A fitted model's guesses for possibly hypothetical materials (not first-principles results)

We ran ML-r²SCAN on La6ZnO5 (C2/m) and found that its Drude plasma frequency is 3.23 eV.